Estimates from a network trained on simulations.

We ran ML-r2SCAN on crystalline PtRu on an amorphous ZrO2 substrate (remark: a learned potential made the glass) and found that its work of separation with slabs frozen at the interface geometry is 1.6 J/m2.
When KBaCd4As4 (P4/mmm) is calculated with ML-r2SCAN+rVV10, the formation enthalpy is -0.6 eV atom⁻¹.
When NbLaSr2N4 (P-421c) (temperature: 300) is calculated with ML-r2SCAN+rVV10, the direction-averaged phonon thermal conductivity of the isotopically pure crystal at 300 K from the Boltzmann transport equation with r2SCAN is 3 W m-1 K-1.
We ran ML-r2SCAN on Mo87Co13 glass (remark: a learned potential made the glass; the modulus is about 15% above a fully relaxed glass's) and found that its tensile modulus is 167 GPa.
When NbTe2IBr (P-1) is calculated with ML-r2SCAN+rVV10, the predicted VBM–CBM gap is 0.9 eV.
We ran ML-r2SCAN+rVV10 on Sr4Ca6As5F5 (P21/c) (remark: without LO-TO splitting) and found that its maximum zone-center phonon frequency (no LO-TO splitting) is 357 cm^-1.
We ran ML-r2SCAN on a (10-1)-oriented surface of FeLa2N3 (C2/c) and found that its specific surface energy is 1.1 J/m2.
We ran ML-r2SCAN+U+rVV10 on Mg3CaBr8 (R-3m) and found that its average electron effective mass is 0.3 m₀.
When BaSr2O6 (R3) is calculated with ML-r2SCAN, the r2SCAN-calculated ε_inf is 3.1.
We ran ML-r2SCAN+rVV10 on SiAs2Se7 (P4/mbm) and found that its bulk modulus B is 19 GPa.
We ran ML-PBEsol on a (221)-oriented surface of PtHgO3 (Pm-3m) and found that its work function is 6.2 eV.
We ran ML-r2SCAN+rVV10 on a (010)-oriented surface of In3RhEr2 (Cm) and found that its specific surface energy is 1.3 J/m2.